Surrogate-model predictions

Q: What does surrogate r²SCAN+rVV10 give for cubic Fe(110) on a cubic PbF2(110) substrate (remark: this method failed a lab check: work of separation)?
A: The ideal work of separation is 0.99 J m⁻².

Q: What does surrogate r²SCAN+rVV10 give for cubic Ir2P(100) on an orthorhombic Sb2S3(100) substrate (remark: this method failed a lab check: work of separation)?
A: The ideal work of separation is 2.25 J m⁻².

Q: What does surrogate r²SCAN+rVV10 give for Pm-3m YMg(100) on Fm-3m Ag(100)?
A: The ideal work of separation is 2.12 J m⁻².

Q: What does surrogate r²SCAN+rVV10 give for Pm-3m TmAu(100) on R-3m Sr2NI(0001) (remark: this method failed a lab check: work of separation)?
A: The ideal work of separation is 0.73 J m⁻².

Task: estimate the surrogate r²SCAN+rVV10 result for orthorhombic MoP2(010) on a cubic Li2O(111) substrate (remark: this method failed a lab check: work of separation).
Answer: ideal work of separation 0.37 J m⁻²

Task: estimate the surrogate r²SCAN+rVV10 result for Pnma Cr3C2(100) on Cmcm VB(001).
Answer: ideal work of separation 5.55 J m⁻²

Q: What does surrogate r²SCAN+rVV10 give for Pm-3m TiRe(111) on I4/mmm Hf3Te2(001)?
A: The ideal work of separation is 1.93 J m⁻².

Task: estimate the surrogate r²SCAN+rVV10 result for orthorhombic V3B4(112) on a TiSi2(001) (Fddd) substrate.
Answer: ideal work of separation 3.89 J m⁻²

Task: estimate the surrogate r²SCAN+rVV10 result for Zr-terminated CaZrO3(010) covered by Rh(001) (remark: this method failed a lab check: a work of adhesion's change between two substrates).
Answer: ideal work of separation 1.79 J m⁻²

Task: estimate the surrogate r²SCAN+rVV10 result for tetragonal NbPd3(101) on a hexagonal Re(10-10) substrate.
Answer: ideal work of separation 5.49 J m⁻²

Q: What does surrogate r²SCAN+rVV10 give for I4/mmm In(110) on P42/mmc PtS(101) (remark: this method failed a lab check: work of separation)?
A: The ideal work of separation is 1.64 J m⁻².

Q: What does surrogate r²SCAN+rVV10 give for hexagonal YbSi2(10-11) on a cubic Al(110) substrate?
A: The ideal work of separation is 1.46 J m⁻².